According to ML-r2SCAN with HSE06's shift, amorphous Ga–Bi–O–N (39.4 at.% Ga, 5.9 at.% Bi, 28.5 at.% O and 26.3 at.% N) (remark: a learned potential made the glass; this method failed a lab check) has an estimated Tauc gap of 2.67 eV.
At the ML-r²SCAN level, Li8CeSe6 (Cc) shows an estimated E_gap of 1.16 eV.
According to ML-r2SCAN+rVV10, Li3Se4 (No. 5) (300 K) has an isotope-pure lattice thermal conductivity (LTC) of 1.15 W m⁻¹ K⁻¹.
At the ML-r2SCAN with HSE06 band edges level, a N-on-S substitution in BaMgAg2Te2S2 (No. 14) (at the defect's most favorable μ limit) (remark: further charges may be stable) shows a formation energy (E_F = E_g/2) of 3.29 eV.
According to ML-r²SCAN, Ta5CN4 (No. 38) has a G-modulus of 240 GPa.
According to ML-HSE06, a vacant N site in sinoite (Si2ON2) (remark: further charges may be stable) has a (+/0) level relative to the valence band maximum of 3.00 eV.
At the ML-r²SCAN level, the Sc_Sr + Sr_Sc antisite pair in TlSr2ScO5 (No. 46) (charge: 0) shows a total energy change on exchanging the positions of two nearby atoms of 1.97 eV.
According to ML-r²SCAN, a SrCd3O4(201) slab (No. 12) has a surface formation energy of 0.78 J m-2.
According to ML-r2SCAN+rVV10 with HSE06 band edges, the lead sulfide (111) (Fm-3m)/potassium tetrachloroplatinate (111) (P4/mmm) interface, lattice match 2 has a VBO (PbS − K2PtCl4) of 2.37 eV.
At the ML-r2SCAN+U level, Li2CoBiO4 (P2/m) shows an effective mass of a hole (m*_h) of 1.92 m₀.
At the ML-r2SCAN+rVV10 level, Na2BaUSe4 (No. 10) shows an effective mass of a hole (m*_h) of 2.08 m₀.
According to ML-r²SCAN, a neutral vacant Ni site in SrNiPdAl2 (No. 129) (Ni-rich conditions) has an E_f of 1.02 eV.